Surrogate-model predictions

| crystal | space group | system | method | remark | transition level above valence band (+1/0) [eV] |
|---|---|---|---|---|---|
| monoclinic HfO2 | P21/c | La on Hf's site next to interstitial Na | ML-estimated HSE06 | shallow levels aren't counted | 0.59 |
| rutile SnO2 | P42/mnm | Cd on Sn's site next to interstitial Cr | ML-HSE06 | shallow levels aren't counted | 2.38 |